Formula; Symmetry; Case; Theory; WF [eV]
MnFe2B; Pnma; (001) surface; ML-r2SCAN meta-GGA; 4.2